Estimates, from a fitted model

For each compound: ML-estimated tensile modulus [GPa]; ML-estimated Debye temperature [kelvins]; ML-estimated shear modulus [GPa]; ML-estimated formation energy [eV atom⁻¹]; ML-estimated volume per atom [Å³]
Nb2S5: 73 293 29.2 -1.0 20.0
Mn3NiO0.0348N0.8352: 207 417 83 -0.30 11.70
H0.0324Ti0.5076Ta0.38V0.08B [#225]: 468 693 194 -0.9 10.40
Sr2Dy2ReTcO9: 190 421 77 -2.9 13.26
MnCr0.1Al1.9: 173 522 70 -0.24 14.23
BaZrIn6O12: 165 409 63 -2.3 13.21
V0.87Ta0.13: 110 335 44.1 -0.05 14.35
Y4SbS2: 107 289 41.3 -1.7 24.3
Mo5BiC2: 263 375 101 -0.04 13.93
Nb1.68Mn1.32: 217 401 81 -0.12 15.08
Ag0.5Ge0.5 [#194]: 73 226 25.7 0.10 18.61
TmV0.05As0.95O4: 157 439 60 -2.7 12.71
Nb0.4Yb0.6C0.964: 216 390 87 -0.55 13.30
MnFeNi: 159 397 61 -0.10 12.51
Y5Mg5Al12Fe4Ga6: 142 418 56 -0.40 17.93